Estimates from a network trained on simulations.

compound  symmetry  case  functional  median vg (heat carriers) [km/s]
MnTi7O16  P-1  at 300 K  ML-r²SCAN  4.2
cubic IrTiLiSi  F-43m  at 300 K  ML-r²SCAN  3.2
La2AlAsP2O11  P212121  at 300 K  ML-r²SCAN  2.5
Na2CaC4  I41/amd  at 300 K  ML-r²SCAN  3.5
monoclinic Bi2Zn2O5  P21/c  at 300 K  ML-r²SCAN  1.7
hexagonal V3FrO8  P63/m  at 300 K  ML-r²SCAN  1.9
Ba6Gd3Cr11P8O45  Pmmm  at 300 K  ML-r2SCAN+U  2.9
monoclinic Re2MnTh2C2O14  C2  at 300 K  ML-r2SCAN+rVV10  2.1
monoclinic InBiCu2TeS3  Cm  at 300 K  ML-r²SCAN  1.6
orthorhombic Al2SrTe4  Cccm  at 300 K  ML-r2SCAN+rVV10  1.6
Rb2Mn3S4  P2/c  at 300 K  ML-r²SCAN  1.8
SrIn2Mo6O14  P-1  at 300 K  ML-r²SCAN  2.5
orthorhombic TiAlGdO5  Pbam  at 300 K  ML-r2SCAN+U  3.5
TcOS  P63mc  at 300 K  ML-r2SCAN+rVV10  3.5
rhombohedral NiGeF6  R-3  at 300 K  ML-r2SCAN+U  3.3
tetragonal VPaZrO6  P42nm  at 300 K  ML-r2SCAN+U  3.0
triclinic SnTa4Ba3S14  P-1  at 300 K  ML-r2SCAN+rVV10  1.6
PdZr7W16O64  R3  at 300 K  ML-r²SCAN  1.9
tetragonal CsAsTe  I-4  at 300 K  ML-r²SCAN  1.12
monoclinic CaP3  C2/m  at 300 K  ML-r²SCAN  3.1
Cs4OsPtI12  C2  at 300 K  ML-r2SCAN+rVV10  1.04
K3Na5Zn2Sn3P9  Pbam  at 300 K  ML-r²SCAN  2.2
tetragonal Mo4YNa5O16  I41/a  at 300 K  ML-r²SCAN  2.3
cubic SnTiCa2O6  Fm-3m  at 300 K  ML-r²SCAN  3.7
monoclinic ErHP4O12  P21/c  at 300 K  ML-r²SCAN  2.6
orthorhombic SnMnSr4Ba4S10  Amm2  at 300 K  ML-r²SCAN  2.2
monoclinic In2BeSiO6  P21/c  at 300 K  ML-r²SCAN  3.6
monoclinic AuO2  C2  at 300 K  ML-r²SCAN  2.2
Na2MgF4  P21/c  at 300 K  ML-r2SCAN+U  2.9
tetragonal Ti2N2O  I4/mmm  at 300 K  ML-r²SCAN  4.9
hexagonal W2In2Ca3N8  P63  at 300 K  ML-r²SCAN  2.4
Mg2Tl2Te5  P-3m1  at 300 K  ML-r2SCAN+rVV10  1.2